Machine-learning estimates for materials that may not exist (not simulated directly):

ML-r2SCAN+rVV10 predicts that amorphous Si18Ge9In6Se67 (remark: a learned potential made the glass) has a density ρ of 3.82 g cm⁻³.

an ML model of a learned potential gives glassy Al0.36Si0.33Ta0.31O1.975 a density ρ of 4.04 g cm⁻³.

ML-r²SCAN gives the (100) Hf4MnRu3 surface (P4/mmm) a r²SCAN adsorption energy of OH of -2.34 eV.

ML-r2SCAN+rVV10 gives amorphous Ni7Ge4Te55S34 (remark: a learned potential made the glass) a ΔE_form of 0.02 eV atom⁻¹.